Machine-learning estimates, not calculations

At the surrogate HSE06 level, Ta migration by the interstitial mechanism in SiC in F-43m (3C, charge +5) shows an energy barrier for diffusion (excluding formation) of 3.42 eV.

At the surrogate r2SCAN level, interstitially diffusing C carrying total charge -2 in SiO2 in P3221 (α-quartz) shows a kinetic barrier to long-range diffusion of 1.98 eV.